Machine-learning estimates, not calculations

| compound | symmetry | case | functional | remark | result |
|---|---|---|---|---|---|
| α-quartz SiO2 | P3221 | Fe on Si's site next to Hf on Si's site | ML-estimated HSE06 | - | binding energy (positive if they attract) (Fermi level at the conduction band's bottom) -0.02 eV |
| C | Fd-3m | Al on C's site next to interstitial Cr | surrogate HSE06 | - | binding energy (positive if they attract) (Fermi level at mid-gap) 2.32 eV |
| ZnS | F-43m | Si migration by the vacancy mechanism, zinc-blende, on Zn's site, paired with a vacancy of Zn, charge 0 | surrogate r²SCAN | - | migration barrier 2.06 eV |
| C-type yttrium oxide | - | pair made of Si substituting for Y and C substituting for O (SiY–CO) | ML-estimated HSE06 | - | binding energy (positive if they attract) (C_O(-2) + Si_Y(-1) → C_O–Si_Y(-3)) 0.97 eV |
| zinc-blende Si<sub>0.5</sub>Ge<sub>0.5</sub> | - | pair made of C in an interstitial position and B substituting for Si (C<sub>i</sub>–B<sub>Si</sub>), long-range-ordered alloy | estimated HSE06 | shallow levels aren't counted | transition level above valence band (0/-1) 0.67 eV |
| hexagonal SiC (silicon carbide) | P6<sub>3</sub>mc, no. 186 | V<sub>Si</sub>-mediated I<sub>Si</sub> diffusion, 4H, charge state 0 | surrogate HSE06 | - | migration barrier 4.7 eV |
| m-hafnium oxide | - | pair made of N substituting for O and Ag substituting for Hf (NO–AgHf) | estimated HSE06 | shallow levels aren't counted | transition level above valence band (+1/0) 1.88 eV |
| cubic CaF<sub>2</sub> (calcium fluoride) | Fm-3m, no. 225 | pair made of a vacancy on the Ca sublattice and Ge substituting for Ca (VCa–GeCa) | surrogate HSE06 | shallow levels aren't counted | transition level above valence band (+1/0) 1.23 eV |
| GaN (gallium nitride) | - | pair made of H in an interstitial position and Lu substituting for Ga (H<sub>i</sub>–Lu<sub>Ga</sub>) | surrogate HSE06 | - | binding energy (positive if they attract) (Lu_Ga(0) + H_i(-1) → Lu_Ga–H_i(-1)) 0.58 eV |
| GaP (gallium phosphide) | - | pair made of La substituting for Ga and Hf substituting for Ga (LaGa–HfGa) | estimated HSE06 | - | binding energy (positive if they attract) (between neutral defects) 0.06 eV |
| InP | F-43m | Sc migration by the interstitial mechanism, zinc-blende, charge +1 | ML-estimated r²SCAN | - | migration barrier 1.16 eV |
| baddeleyite (zirconia) | - | pair made of Na in an interstitial position and C in an interstitial position (Na<sub>i</sub>–C<sub>i</sub>) | surrogate HSE06 | - | binding energy (positive if they attract) (C_i(0) + Na_i(+1) → C_i–Na_i(+1)) 0.32 eV |
| diamond-cubic Ge | Fd-3m | Al on Ge's site next to interstitial K | surrogate HSE06 | - | binding energy (positive if they attract) (between neutral defects) 1.16 eV |
| tetragonal TiO<sub>2</sub> (titanium dioxide) | P4<sub>2</sub>/mnm, no. 136 | F<sub>i</sub> diffusion, rutile, charge state -1 | estimated HSE06 | - | migration barrier 0.61 eV |
| Si (silicon) | - | pair made of Co in an interstitial position and a substitutional P dopant (Co<sub>i</sub>–P<sub>Si</sub>) | ML-predicted HSE06 | - | binding energy (positive if they attract) (Fermi level at mid-gap) -0.53 eV |
| Al (aluminum) | - | V<sub>Al</sub>-mediated N<sub>Al</sub> diffusion | ML-predicted r²SCAN | - | migration barrier 1.42 eV |